Estimates, from a fitted model

Columns: ML-estimated band-gap energy [eV]; ML-estimated formation enthalpy [eV/atom]
PrFeS2O 1.2, -1.93
K4(TaSe5)3 1.6, -0.85
NbNiO3 2.3, -2.24
NaLa1.8Y0.2TaO6 4.5, -3.36
NdAsS3 (Pna21) 2.0, -1.31
AgAsSeS3 2.0, -0.12
CuBr0.95O0.05 2.9, -0.53
NaBiSO 1.5, -1.15
Cs2BiF5 5.0, -2.68
K2Nb4Mo4O19 1.8, -2.47
ScSiN0.96F0.04O2 (#193) 4.9, -2.92
CeNi0.92Sb0.3Bi0.7 0.28, -0.82
Bi1.97Sb0.03Te3 0.17, -0.16
BiHSe 0.75, -0.10
GaAs0.48P0.52 2.0, -0.46
In2Bi3IO7 2.5, -1.44